Machine-learning estimates, not calculations

crystal & space group & system & method & remark & result \\
\hline
rutile TiO2 & P42/mnm & Nb at a site normally held by Ti and an interstitial Cr atom side by side & ML-predicted HSE06 & - & binding energy of the pair in charge state +5 -0.12 eV \\
monoclinic HfO2 & P21/c & Sn at a Hf site paired with a Co_i interstitial & surrogate HSE06 & - & neutral complex dissociation energy 0.31 eV \\
tetragonal SrTiO3 & - & Li atom occupying a Ti site next to Na substituting for Sr & ML-HSE06 & shallow levels aren't counted & thermodynamic charge transition level (-1/-2) from the valence band 0.54 eV \\
monoclinic Ga2O3 & - & Li interstitial in the first coordination shell of a single Cd atom replacing Ga & ML-estimated HSE06 & - & binding energy of the complex formed via Cd_Ga(0) + Li_i(+1) → Cd_Ga–Li_i(+1) 0.25 eV \\
sinoite (Si2N2O) & - & N on O's site next to Y on Si's site & surrogate HSE06 & shallow levels aren't counted & E_C − ε(0/-1) 4.46 eV \\
hexagonal La2O3 & - & beryllium atom occupying a lanthanum site next to nitrogen on the oxygen site & estimated HSE06 & shallow levels aren't counted & +4/+3 level, VBM-referenced 1.54 eV \\
zinc-blende InP & - & first-neighbour pair formed by an interstitial C atom and the Se_P substitutional defect & ML-estimated HSE06 & shallow levels aren't counted & ε(+2/+1) − E_V 0.12 eV \\
monoclinic ZrO2 & - & first-neighbour pair formed by an interstitial H atom and the Fe interstitial & ML-estimated HSE06 & - & reaction energy gain for Fe_i(+3) + H_i(+1) → Fe_i–H_i(+4) -0.43 eV \\